Task: estimate the ML-r²SCAN result for the (Nb_Ta + Ta_Nb) defect complex in La2Ta2NbGa12Ir9 (P-62m, #189) (charge: 0).
Answer: antisite pair formation energy (nearby sites) -0.10 eV

Task: estimate the ML-r²SCAN result for the (N_Ga + Ga_N) defect complex in Mg2GaPN4 (Pmn21, #31) (charge: 0).
Answer: antisite pair formation energy (nearby sites) 10.12 eV

Q: What does ML-r²SCAN give for Al and In on each other's sites in In2Au6Al (Fmmm) (charge: 0)?
A: The antisite pair formation energy (nearby sites) is -0.02 eV.

Task: estimate the ML-r²SCAN result for the (Pa_N + N_Pa) defect complex in LaPa3N6 (P21/m, #11) (charge: 0).
Answer: antisite pair formation energy (nearby sites) 8.22 eV